crystal & space group & case & theory & remark & defect formation energy with E$_F$ halfway between the VBM and CBM [eV] \\
\hline
C$_{10}$H$_8$N$_4$I$_4$ & P$\bar{1}$, triclinic & N-on-H antisite defect, in the growth that favours it most & ML-r2SCAN with HSE06 band edges & further charges may be stable & 0.54 \\